glassy boron oxynitride (N/(N+O) = 0.43)
functional: ML-r²SCAN
remark: a learned potential made the glass
dielectric constant κ (static): 4.44

amorphous Al60Mg22Si18 oxide
functional: ML-r²SCAN
remark: a learned potential made the glass
dielectric constant κ (static): 7.8

amorphous Sn68Ga18Hf14 oxide
functional: ML-r²SCAN
remark: a learned potential made the glass
dielectric constant κ (static): 14.7

amorphous Zr67Ge26In7 oxide
functional: ML-r²SCAN
remark: a learned potential made the glass
dielectric constant κ (static): 18.0

glassy silicon yttrium calcium oxynitride (Y/(Si+Y+Ca) = 0.36, Ca/(Si+Y+Ca) = 0.09, N/(N+O) = 0.32)
functional: ML-r²SCAN
remark: a learned potential made the glass
dielectric constant κ (static): 11.9

glassy silicon hafnium oxynitride (Hf/(Si+Hf) = 0.41, N/(N+O) = 0.38)
functional: ML-r²SCAN
remark: a learned potential made the glass
dielectric constant κ (static): 11.4

glassy Zn0.76Ti0.24O1.24
functional: ML-r²SCAN
remark: a learned potential made the glass
dielectric constant κ (static): 16.8

glassy Al0.4Ca0.31P0.24B0.05O1.58
functional: ML-r²SCAN
remark: a learned potential made the glass
dielectric constant κ (static): 8.0

glassy Ti0.8B0.2O1.9
functional: ML-r²SCAN
remark: a learned potential made the glass
dielectric constant κ (static): 23.7

glassy Ga0.51Zn0.33Ge0.16O1.42
functional: ML-r²SCAN
remark: a learned potential made the glass
dielectric constant κ (static): 11.3

glassy aluminum hafnium oxynitride (Hf/(Al+Hf) = 0.42, N/(N+O) = 0.17)
functional: ML-r²SCAN
remark: a learned potential made the glass
dielectric constant κ (static): 14.0

amorphous Zr60Si32La8 oxide
functional: ML-r²SCAN
remark: a learned potential made the glass
dielectric constant κ (static): 15.8

glassy indium oxynitride (N/(N+O) = 0.11)
functional: ML-r²SCAN
remark: a learned potential made the glass
dielectric constant κ (static): 17.0

amorphous In40S38Te22
functional: ML-r²SCAN
remark: a learned potential made the glass
dielectric constant κ (static): 19.4

glassy boron silicon oxynitride (Si/(B+Si) = 0.47, N/(N+O) = 0.39)
functional: ML-r²SCAN
remark: a learned potential made the glass
dielectric constant κ (static): 4.58

glassy Zn0.8Ge0.15In0.05O1.18
functional: ML-r²SCAN
remark: a learned potential made the glass
dielectric constant κ (static): 12.0